Formula  Symmetry  Theory  Estimated band gap [eV]
PaTa<sub>2</sub>Ga<sub>3</sub>O<sub>12</sub>  C2/c  ML-HSE06  4.87